# Predictions of a model fitted to DFT

Calculations on tin(100) (I4₁/amd) deposited on platinum diarsenide (100) (Pa-3) with ML-r2SCAN+rVV10 with HSE06 band edges (remark: this method failed a lab check) yield an n-type barrier height of 0.34 eV.